Estimates from a network trained on simulations.

ML-HSE06 predicts that AgTeS in Pnma has a predicted VBM–CBM gap of 0.0 eV.

ML-r²SCAN+rVV10 gives titanium disilicide (010) (Cmcm) on a tetragonal germanium dioxide (110) substrate, lattice match 2 (remark: this method failed a lab check) an ideal work of separation of 2.0 J m⁻².